Surrogate-model predictions

[estimated r2SCAN+rVV10] palmierite-type Ba3V2O8(0001)/orthorhombic SiSe2(100) junction: separation work = 0.2 J/m2
[estimated r2SCAN+rVV10] hexagonal WB2(0001)/tetragonal Ca4As2O(103) junction (remark: this method failed a lab check: work of separation): separation work = 2.5 J/m2
[estimated r2SCAN+rVV10] Pbam Ru5Si3(110) on Fm-3m AgBr(110) (remark: this method failed a lab check: work of separation): separation work = 1.8 J/m2
[estimated r2SCAN+rVV10] Fd-3m YPt2(110) on Fm-3m Cu(111): separation work = 3.1 J/m2
[estimated r2SCAN+rVV10] orthorhombic Sr2Ta2O7(010)/cubic ZnAl2O4(110) junction: separation work = 1.2 J/m2
[estimated r2SCAN+rVV10] rhombohedral HgIn(10-14)/hexagonal LaGa2(10-12) junction: separation work = 1.9 J/m2
[estimated r2SCAN+rVV10] bcc Li(100)/cubic C(100) junction (remark: this method failed a lab check: work of separation): separation work = 3.4 J/m2
[estimated r2SCAN+rVV10] Ni(001)/GeO2(101) (rutile structure) (remark: this method failed a lab check: a work of adhesion's change between two substrates): ideal work of separation (W_sep) = 2.2 J/m2